monoclinic CaLiB₉ [C2/m] by ML-r²SCAN -> electron effective mass 0.39 m_e